A fitted model's guesses for possibly hypothetical materials.

At the ML-r2SCAN level, the (100) surface of Cu2As2O7 in P21/c shows a surface energy σ of 0.5 J/m².

At the ML-r2SCAN level, a (110)-oriented TiMoC surface in P4/nmm, tetragonal shows a surface energy σ of 2.3 J/m².

At the ML-r2SCAN level, a (21-31)-oriented LaRu4N surface in P6/mmm, hexagonal shows a surface energy σ of 1.8 J/m².

At the ML-r2SCAN level, the (0001) surface of SrUNbO6 in P-31c shows a surface energy σ of 0.7 J/m².

According to ML-r2SCAN+rVV10, a (011)-oriented cesium lead trifluoride surface in Ima2, orthorhombic has a surface energy σ of 0.3 J/m².

According to ML-r2SCAN, a (11-24)-oriented SrAgAs surface in P6_3/mmc, hexagonal has a surface energy σ of 0.8 J/m².

According to ML-r2SCAN, a (110)-oriented LiScCoSb surface in F-43m, cubic has a surface energy σ of 1.2 J/m².

At the ML-r2SCAN+rVV10 level, a (121)-oriented BeCdSi2As4 surface in I-4, tetragonal shows a surface energy σ of 0.9 J/m².

At the ML-r2SCAN level, a (0001)-oriented RbBiO2 surface in R-3m, rhombohedral shows a surface energy σ of 0.3 J/m².

At the ML-r2SCAN level, a (01-18)-oriented Mg3AlB6O surface in R3m, rhombohedral shows a surface energy σ of 1.9 J/m².

According to ML-r2SCAN, a (010)-oriented Ta35WAs18 surface in Cm, monoclinic has a surface energy σ of 2.0 J/m².

At the ML-r2SCAN level, a (201)-oriented Mg8RuZn2 surface in C2/m, monoclinic shows a surface energy σ of 0.9 J/m².